Surrogate-model predictions

Q: What does estimated r2SCAN+rVV10 give for hexagonal Hf(10-10) on tetragonal Zr2Ni(110)?
A: The work of separation is 3.56 J/m².